# Surrogate-model predictions for real and hypothetical materials (not simulated directly)

tetragonal Zr2Pt2GaBi intermetallic (I-42d), Sn replacing Bi (Sn(Bi))
functional: ML-HSE
remark: further charges may be stable
(0/−) level relative to the valence band maximum: 0.02 eV